These calculated values have been blurred a little, so none is exact

When a N self-interstitial next to an interstitial H atom (Nᵢ–Hᵢ) in aluminum nitride is calculated with approximate HSE06 hybrid DFT, the E_bind (neutral defects, > 0 is attractive) is 4.3 eV.

We ran approximate HSE06 hybrid DFT on Ga migration by the interstitial mechanism in SiC (space group F-43m) (3C, charge +3) and found that its three-dimensional migration energy is 2.97 eV.

When Mg on Hf's site next to Sr on Hf's site in HfZrO4 (space group Pc) (an ordered alloy) is calculated with approximate HSE06 hybrid DFT (remark: the host may rearrange around Mg_Hf(0)), the E_bind (neutral defects, > 0 is attractive) is 1.4 eV.

We ran approximate HSE06 hybrid DFT on Cd replacing Ga next to As replacing N (Cd_{Ga}–As_{N}) in gallium nitride (remark: As_N–Cd_Ga can rearrange into a lower defect) and found that its E_bind (neutral defects, > 0 is attractive) is 0.71 eV.

We ran approximate HSE06 hybrid DFT on diffusion of O-site F via O vacancies in germanium dioxide (space group P3₁21) (α-quartz, 1+ charge state) and found that its three-dimensional migration energy is 3.46 eV.

When Mg replacing Si next to C replacing O (Mg_{Si}–C_{O}) in α-quartz silica (space group P3₂21) is calculated with approximate HSE06 hybrid DFT, the E_bind ((C_{O}-Mg_{Si})²⁻ formed from C_{O}⁰ + Mg_{Si}²⁻, > 0 is attractive) is -0.94 eV.

We ran approximate HSE06 hybrid DFT on C on Ge's site next to a vacancy of Ge in diamond-cubic Ge (space group Fd-3m) and found that its E_bind (p-type limit, EF = Ev, > 0 is attractive) is 0.39 eV.

We ran approximate HSE06 hybrid DFT on Al on Ga's site next to Hf on Ga's site in beta-Ga2O3 (space group C2/m) and found that its E_bind (Fermi level at the host's own trapped hole's level, > 0 is attractive) is 0.04 eV.

We ran approximate HSE06 hybrid DFT on Ca on Y's site next to Zr on Y's site in cubic Y2O3 (space group Ia-3) and found that its charge-state transition level (2-/-) referenced to the VBM is 5.74 eV.

When P replacing Si next to B replacing Si (P_{Si}–B_{Si}) in hafnium silicate (space group I4₁/amd) is calculated with approximate HSE06 hybrid DFT, the E_bind ((B_{Si}-P_{Si})⁺ formed from B_{Si}⁰ + P_{Si}⁺, > 0 is attractive) is 0.39 eV.

We ran approximate HSE06 hybrid DFT on N replacing O next to In replacing Hf (N_{O}–In_{Hf}) in monoclinic hafnium oxide (space group P2₁/c) and found that its charge-state transition level (2-/+) referenced to the VBM is 2.81 eV.

We ran approximate r2SCAN meta-GGA on diffusion of Ti-site Sr via Ti vacancies in titanium dioxide (space group P4₂/mnm) (rutile, 6- charge state) (remark: The guest and the vacancy have formal charges of one sign, so they may repel, and be kept together only by the definition) and found that its three-dimensional migration energy is 2.29 eV.

We ran approximate HSE06 hybrid DFT on a F self-interstitial next to Y replacing Ca (Fᵢ–Y_{Ca}) in fluorite calcium fluoride and found that its E_bind ((Y_{Ca}-Fᵢ)⁺ formed from Y_{Ca}⁺ + Fᵢ⁰, > 0 is attractive) is -0.29 eV.

When Al on Zn's site next to interstitial F in InGaZnO4 (space group P2/m) (an ordered alloy) is calculated with approximate HSE06 hybrid DFT (remark: F_i can rearrange into a lower defect), the E_bind ((Al_{Zn}-Fᵢ)⁰ formed from Al_{Zn}⁺ + Fᵢ⁻, > 0 is attractive) is 0.67 eV.

When Nb replacing Zr next to C replacing O (Nb_{Zr}–C_{O}) in monoclinic zirconia (space group P2₁/c) is calculated with approximate HSE06 hybrid DFT (remark: the host may rearrange around C_O–Nb_Zr(+5); C_O–Nb_Zr(+5) may not be converged), the charge-state transition level (3+/5+) referenced to the VBM is 2.34 eV.

When a missing O atom next to C replacing O (v_{O}–C_{O}) in corundum (alumina) is calculated with approximate HSE06 hybrid DFT (remark: the host may rearrange around C_O–v_O(-2)), the charge-state transition level (2-/-) referenced to the VBM is 5.17 eV.

We ran approximate HSE06 hybrid DFT on O replacing N next to Be replacing B (O_{N}–Be_{B}) in cubic boron nitride (remark: at or just beyond a band edge in HSE06) and found that its charge-state transition level (2-/0) referenced to the VBM is 5.89 eV.

When As migration by the interstitial mechanism in BeO (space group P63mc) (wurtzite, charge -1) is calculated with approximate r2SCAN meta-GGA, the three-dimensional migration energy is 1.04 eV.

When O diffusing interstitially in cobalt (space group P6₃/mmc) (hcp) is calculated with approximate r2SCAN meta-GGA, the migration barrier in the (0 0 1) plane is 0.99 eV.

When B on C's site next to Ge on C's site in C (space group Fd-3m) is calculated with approximate HSE06 hybrid DFT, the E_bind ((B_{C}-Ge_{C})⁰ formed from B_{C}⁻ + Ge_{C}⁰ + h⁺, > 0 is attractive) is 0.49 eV.

When an interstitial C atom next to Sb at a substitutional site (Cᵢ–Sb_{Si}) in silicon is calculated with approximate HSE06 hybrid DFT, the E_bind (neutral defects, > 0 is attractive) is 1.3 eV.

We ran approximate HSE06 hybrid DFT on Ta replacing Sn next to Al replacing Sn (Ta_{Sn}–Al_{Sn}) in cassiterite (tin dioxide) and found that its E_bind (EF = Ev + Eg/2, > 0 is attractive) is 0.59 eV.

We ran approximate HSE06 hybrid DFT on a missing O atom next to Fe replacing Ti (v_{O}–Fe_{Ti}) in tetragonal strontium titanate (space group I4/mcm) (remark: sensitive to the host's soft mode; the perfect host can distort, which the reference lacks) and found that its E_bind ((Fe_{Ti}-v_{O})⁴⁺ formed from Fe_{Ti}⁺ + v_{O}²⁺ + h⁺, > 0 is attractive) is 0.23 eV.

When Cu diffusing interstitially in lithium tantalate (space group R3c) (rhombohedral, 2+ charge state, unpaired electrons: 1) is calculated with approximate r2SCAN meta-GGA, the migration barrier in the (0 0 1) plane is 1.07 eV.

When O on As's site next to Se on As's site in zinc-blende GaAs (space group F-43m) is calculated with approximate HSE06 hybrid DFT, the E_bind ((O_{As}-Se_{As})²⁺ formed from O_{As}⁺ + Se_{As}⁺, > 0 is attractive) is -0.52 eV.

We ran approximate HSE06 hybrid DFT on Mg on Si's site next to interstitial O in beta-Si3N4 (space group P63/m) (remark: Mg_Si–O_i(0) can rearrange into a lower defect; Mg_Si–O_i can rearrange into a lower defect) and found that its E_bind (neutral defects, > 0 is attractive) is 1.06 eV.

We ran approximate HSE06 hybrid DFT on a missing O atom next to N replacing O (v_{O}–N_{O}) in zirconium silicate (space group I4₁/amd) (remark: N_O–v_O(+1) has rearranged away from the named sites) and found that its E_bind (EF = Ev + Eg/2, > 0 is attractive) is 0.76 eV.

When Fe diffusing interstitially in cuprous oxide (space group Pn-3m) (cuprite, 1+ charge state, unpaired electrons: 3) is calculated with approximate r2SCAN meta-GGA (remark: The search reached its limit of time before it had tried every likely hop, so a lower path is likelier than usual; The lowest form's or the saddle's largest moves, in the smaller cell and then in HSE06, add up to over 0.8 Å, so HSE06's value is less sure), the three-dimensional migration energy is 0.47 eV.

We ran approximate HSE06 hybrid DFT on Cl on S's site next to Ta on Mo's site in 2H-MoS2 (space group P63/mmc) and found that its E_bind ((Cl_{S}-Ta_{Mo})⁰ formed from Cl_{S}⁺ + Ta_{Mo}⁻, > 0 is attractive) is 1.12 eV.

We ran approximate HSE06 hybrid DFT on N replacing O next to Mg replacing In (N_{O}–Mg_{In}) in bixbyite indium oxide (remark: the host may rearrange around Mg_In–N_O(+4)) and found that its charge-state transition level (2+/4+) under the CBM is 1.81 eV.

When Al on Sc's site next to F on O's site in cubic Sc2O3 (space group Ia-3) is calculated with approximate HSE06 hybrid DFT, the E_bind ((Al_{Sc}-F_{O})⁰ formed from Al_{Sc}⁰ + F_{O}⁰, > 0 is attractive) is -0.07 eV.